* Cs5OCl2F(110) surface [Cmc2_1], from the bulk band edges: ML-r²SCAN+U+rVV10 IP 2.5 eV